ML estimates for real and hypothetical materials (not first-principles results)

ML-HSE06 hybrid DFT predicts that the FeGeN<sub>2</sub>(101) surface in No. 122 (from the bulk band edges) has an ionization energy of 5.49 eV.

ML-r2SCAN meta-GGA gives the (10-11) surface of CrMg3O6 in R-3 an ionization energy of 6.24 eV.

ML-r2SCAN meta-GGA predicts that CsLiMgH4 in P63 has a predicted bandgap energy of 4.27 eV.

ML-r2SCAN meta-GGA predicts that Au3In on CdSe(0001) has an interfacial energy γ of 0.28 J/m².

ML-r²SCAN+rVV10 predicts that RhBi<sub>2</sub> in No. 62 has a predicted bandgap energy of 0.00 eV.

ML-r²SCAN+rVV10 gives bilayer TaOsTe<sub>4</sub> (remark: this method failed a lab check) a reversible work of separation per unit interface area of 0.364 J/m².

an ML model of a dielectric-dependent hybrid + spin-orbit coupling gives the β-Al<sub>0.25</sub>In<sub>0.25</sub>Ga<sub>1.5</sub>O<sub>3</sub>/β-Al<sub>0.5</sub>In<sub>0.5</sub>GaO<sub>3</sub> interface, coherently strained to (001)-oriented β-Al<sub>0.75</sub>In<sub>0.5</sub>Ga<sub>0.75</sub>O<sub>3</sub> (remark: this method failed a lab check) a ΔE<sub>c</sub> (β-Al<sub>0.5</sub>In<sub>0.5</sub>GaO<sub>3</sub> relative to β-Al<sub>0.25</sub>In<sub>0.25</sub>Ga<sub>1.5</sub>O<sub>3</sub>) of 0.01 eV.

ML-r²SCAN with HSE06 band edges predicts that an In atom occupying a Cu lattice site (In<sub>Cu</sub>) in Cu<sub>2</sub>ScTiO<sub>4</sub> in No. 164 (remark: further charges may be stable) has a (+1/0) level relative to the valence band maximum of 1.23 eV.

ML-r2SCAN meta-GGA gives Th3MgAl2SiN8 in P21/m (at 300 K) an isotopically pure κ<sub>ph</sub> of 4.3 W/m-K.

ML-r²SCAN+rVV10 with HSE06 band edges predicts that a Ti<sub>2</sub>AlN(0001) (P6<sub>3</sub>/mmc)/BaAu<sub>2</sub>O<sub>4</sub>(112) (I4<sub>1</sub>/a) stack (remark: this method failed a lab check) has a barrier height Φ<sub>Bn</sub> of 1.25 eV.

ML-r2SCAN meta-GGA gives amorphous Se90Ti10 oxide (remark: a learned potential made the glass) a formation energy per atom of -1.54 eV/atom.

ML-r2SCAN meta-GGA predicts that amorphous ZnO–GeO<sub>2</sub>–WO<sub>3</sub> (55 mol% ZnO, 26 mol% GeO<sub>2</sub>, 19 mol% WO<sub>3</sub>) (remark: a learned potential made the glass) has a static relative permittivity of 11.2.

an ML model of the study of a defect (r²SCAN+rVV10, against HSE06's band edges, with one trapped carrier's self-interaction removed) predicts that N on Se's site in K2SnSe2 in P21/c (remark: further charges may be stable) has a defect formation energy E<sub>f</sub> (E<sub>F</sub> at midgap, most favorable chemical potentials) of 2.64 eV.

an ML model of the study of adsorption in HSE06 (starting from r²SCAN+rVV10's structures) predicts that the CeRhIn(11-21) surface in No. 189 has a CO adsorption energy (HSE06) of -1.68 eV.

ML-r²SCAN+rVV10 predicts that a neutral Al vacancy in In26AlP27 in F-43m (Al-rich) has an E<sub>form</sub> of 5.26 eV.

ML-r2SCAN meta-GGA predicts that Sr<sub>2</sub>Te<sub>6</sub>O<sub>13</sub> in No. 143 has a formation energy of -1.49 eV/atom.